Estimates, from a fitted model

Columns: ML-estimated atomic volume [Å³/atom]; ML-estimated thermal conductivity [W/mK]
Al$_{3}$CsF$_{6}$O$_{6}$S$_{2}$: 14.14 2.24
As$_{4}$Ni$_{9}$O: 12.21 10.9
CeLiSn$_{3}$: 25.5 10.8
Ga$_{9}$Os$_{3}$Pr: 16.91 8.2
CuO$_{8}$Sn$_{2}$Ta (C2/c, No. 15): 11.50 5.8
S$_{0.5}$Zn$_{0.5}$NO$_{3}$: 13.02 1.61
OSb$_{2}$Sr$_{3}$: 29.4 1.21
VH$_{6}$C$_{2}$F$_{3}$O$_{2}$: 9.40 1.60
BaO$_{18}$PtSr$_{6}$Tl$_{6}$: 15.16 1.32
Ba$_{2}$CdO$_{6}$Pd$_{3}$: 15.62 2.36
C$_{5}$I$_{5}$O: 26.6 1.44
Sr$_{0.9}$Bi$_{0.1}$: 51.4 0.74
B$_{8}$C$_{2}$Dy$_{4}$LaNi$_{14}$: 11.82 18.7
C$_{15}$H$_{4}$Fe$_{2}$Se$_{6}$Mo$_{2}$: 16.36 5.1
Cu$_{6}$Fe$_{3}$K$_{2}$Sn$_{3}$Te$_{13}$: 28.9 1.50
Sr$_{0.94}$Ba$_{0.06}$Hf$_{4}$As$_{6}$O$_{24}$: 15.13 3.31
GdNiBi5O10: 15.09 1.00
NaGaSe2: 24.2 1.62
Al$_{14}$HNi$_{5}$O$_{28}$Ti (P$\bar{3}$m1, No. 164): 9.26 5.7
AsCdOSm: 19.55 2.63
NNi: 8.90 42.1
TiTeGe: 20.1 12.8
Si3Yb4: 23.3 1.67
Cu$_{3}$Mg$_{4}$O$_{12}$Tb: 10.27 3.97